Source of all values: a machine-learned model estimating the named method's output, not calculations or measurements. Some random noise has been added.

According to ML-estimated r2SCAN+rVV10, the relaxed work of separation (impurity left on the energetically preferred surface) for the Bi(0001)/CuAl2-structured Ta2Si(101) boundary decorated with aluminum at an areal density of 3.3 nm^-2 (remark: this method has passed no lab check, and failed one on pairs that react) equals about 1.1 J m-2.
System: Al2O3(11-20) (corundum type) coated with Cu(111), with hydrogen at an areal density of 11.2 nm^-2 at the boundary (remark: not checked against measurements); functional: ML-estimated r²SCAN; interfacial work of separation: 0.2 J m-2.
For TaN-terminated ε-Fe2N-structured Ta2N(10-11) covered first with silicon at 3.5 atoms per nm² and then with Mo(110) (remark: not checked against measurements), ML-estimated r²SCAN gives the relaxed work of separation (impurity left on the energetically preferred surface) as about 2.6 J m-2.
Method: ML-estimated r2SCAN+rVV10; property: relaxed work of separation; structure: Al(111) deposited over manganese at 0.22 monolayer coverage on B-terminated aluminium diboride-structured VB2(0001) (remark: this method has passed no lab check, and failed one on pairs that react); value: 3.2 J m-2.
Estimated interfacial work of separation for an overlayer of Cu3Au(111) on rutile-structured IrO2(110) with sulfur at an areal density of 10.0 nm^-2 at the buried interface (remark: not checked against measurements) (ML-estimated r²SCAN): 1.0 J m-2.
For the relaxed work of separation (cost per unit area of detaching the film, with the impurity on the more favourable face) for a film of Re(0001) on tugarinovite-structured MoO2(-101) with nitrogen impurities at 9.9e14 cm⁻² at the interface (remark: this method has passed no lab check, and failed one on pairs that react), the ML-estimated r2SCAN+rVV10 value is 0.9 J m-2.
Our ML-estimated r2SCAN+rVV10 estimate of the work of separation after relaxation for the Ag(111)/HfO2(101) (tetragonal zirconia type) interface with 2.2 atoms/nm² of boron (remark: this method failed a lab check: a work of adhesion's change between two substrates) is 1.0 J m-2.
As for the Ru(0001)/V-terminated aluminium diboride-structured VB2(0001) interface after the addition of 3.7e14 atoms/cm² of chromium (remark: not checked against measurements), the impurity-modified work of separation with ML-estimated r²SCAN comes out at 4.16 J m-2.
As for a layer of Cr(110) on a substrate of Pb-terminated tetragonal perovskite-structured PbTiO3(100) with hydrogen at 13.3 atoms per nm² sandwiched between them (remark: not checked against measurements), the relaxed work of separation with ML-estimated r²SCAN comes out at 0.5 J m-2.
For a system consisting of Ir(111) on TiO2(101) (rutile type) with a sheet density of 3.0e14 oxygen atoms per cm² where the two meet (remark: not checked against measurements), the ML-estimated r²SCAN relaxed separation work is 0.7 J m-2.
The ML-estimated r2SCAN+rVV10 prediction for the work of separation after relaxation of the K(110)/rhombohedral perovskite-structured LaAlO3(11-20) boundary decorated with an amount of titanium equivalent to 2.50 ML (remark: this method failed a lab check: a work of adhesion's change between two substrates) is 0.6 J m-2.
Method: ML-estimated r2SCAN+rVV10; property: relaxed separation work (lower of the values for leaving the impurity on the film or on the substrate); structure: Cu(111)/ZrO2(-111) (baddeleyite type) with an amount of boron equivalent to 0.70 ML between film and substrate (remark: this method failed a lab check: a work of adhesion's change between two substrates); value: 1.4 J m-2.
The table lists the ML-estimated r2SCAN+rVV10 relaxed work of separation (impurity left on the energetically preferred surface) for an interface holding 6.5 atoms of carbon per square nanometre between Sn(100) and SiC(11-20) (4H type) (remark: this method failed its lab check) as about 1.7 J m-2.
If ML-estimated r²SCAN is used for a film of Al(001) on Al2O3(0001) (corundum type) with 7.2 atoms/nm² of titanium at the interface (remark: not checked against measurements), the resulting film-substrate work of separation (including relaxation, with the impurity remaining on the surface where it is more stable) is about 1.66 J m-2.
Evaluating the relaxed work of separation for a layer of Ni(001) on a substrate of SrO-terminated cubic perovskite-structured SrTiO3(001) with 1.1e15 atoms/cm² of sulfur sandwiched between them (remark: this method failed a lab check: a work of adhesion's change between two substrates) with ML-estimated r2SCAN+rVV10 gives about 0.8 J m-2.
